bilayer Pd2CuSe3
functional: ML-r²SCAN+rVV10
remark: this method failed a lab check
work of separation: 0.504 J/m²